Estimates, from a fitted model

# ML-estimated lattice constant [Å]; ML-estimated Young's modulus E [gigapascals]; ML-estimated thermal conductivity [W m⁻¹ K⁻¹]; ML-estimated formation enthalpy [eV atom⁻¹]
TbCu9.38Ga2.62 (I4/mmm), 6.72 140 41.0 -0.21
Ho0.95Yb0.05Bi (Fm-3m), 6.72 82 8.7 -1.0
Na2MgGe (Fm-3m), 5.197 43.1 2.03 -0.27
La2.18Ba0.82Cu3O7.1 (P4/mmm), 3.898 165 3.49 -2.3
Ti0.26Hf0.37Zr0.37Ni0.97Si0.03Sn (F-43m), 6.301 176 5.2 -0.68
KFeAsO4 (R-3), 5.852 61 2.43 -1.8
MnCd2Fe (Pm-3m), 4.672 90 15.0 0.09
K2SrC4H20N4 (I41/a), 8.10 22.6 1.74 -0.35
NbFeSn (F-43m), 6.026 175 9.3 -0.13
AgSn0.7Bi0.3Se2 (Fm-3m), 6.009 49.1 0.350 -0.30
BaCo5 (P6/mmm), 5.045 93 13.1 0.07
C2.76Si0.24N4 (P63/m), 10.72 26.0 9.5 0.31
PInPt (P-62m), 6.85 112 9.8 -0.50
Mn0.493V0.06Fe2.413O4 (Fd-3m), 8.27 156 6.9 -1.8
In4SnHg4S12 (P-421c), 8.62 47.7 0.85 -0.53
CeGaCo (P-62m), 6.37 92 3.88 -0.55
ScMn2Ge2 (I4/mmm), 3.959 150 6.6 -0.51
Rb3MnH5 (I4/mcm), 8.13 22.8 1.87 -0.25
Li4La (P63/mmc), 7.46 15.7 15.4 0.00
AlBiO4Zn (R-3m), 6.95 130 2.38 -2.2
Ce0.2Nd0.8B6 (Pm-3m), 4.289 268 58 -0.51
Eu2Au5F21 (P41212), 8.15 32.0 1.25 -1.9
Co1.2Cl0.8B (I4/mcm), 4.835 113 7.5 -0.53
Lu2O7Pd2 (Fd-3m), 9.93 244 4.85 -2.1